# Neural-network predictions for real and hypothetical materials (not calculations)

| Compound | Space group | Theory | Result |
|---|---|---|---|
| trigonal Bi₂Ga₂Se₅ (0001) | #164 | ML-r2SCAN+rVV10 | surface energy per unit area 0.1 J/m² |
| trigonal La₆ZnGe₂S₁₄ | #143 | ML-r2SCAN and PBEsol+U | static relative permittivity 18 |
| chalcopyrite MgGeAs₂ (110)/tetragonal Ba₂ZnN₂ (001) interface, coincidence cell 2 | - | ML-r2SCAN+rVV10 with HSE06 band edges | ΔEv (film relative to the substrate) -0.7 eV |
| Ag2VAlS4 | I-4 | ML-r2SCANh | static relative permittivity 9 |